Machine-learning estimates, not calculations

Formula  Case  Theory  E_bind ((Y_Si–V_O)[2+] formed from Y_Si[0] + V_O[2+], energy cost of separating the pair) [eV]
alpha-quartz SiO2  O vacancy neighboring an Y substitutional on Si (V_O–Y_Si)  estimated hybrid DFT (HSE06)  3.01